## monolayer PbI₂ in contact with Pd(110)
ML-r2SCAN+rVV10 results
unrelaxed work of separation W_sep: 1.5 J/m2